Surrogate-model predictions

1. monoclinic HfO2 (P21/c), In on Hf's site next to Nb on Hf's site: surrogate DFT-HSE06 (remark: shallow levels aren't counted) transition level below conduction band (-1/-2) 0.95 eV